Predictions of a model fitted to DFT (not first-principles results):

Hf0.58Al0.24Ta0.18Ox glass was studied in ML-r2SCAN+rVV10 (remark: a learned potential made the glass), where its E-modulus equals 142 GPa. Within ML-r2SCAN, YNi2In (space group Pmma) is found to have a heat of formation of -0.45 eV/atom. Within ML-r2SCAN+U, Be12Cu5ReIrO21 (space group P21/m, #11) is found to have a shear modulus μ of 95 GPa. Within ML-r2SCAN, Pd2RuCu6 (space group C2/c) is found to have a plasma energy of 3.55 eV.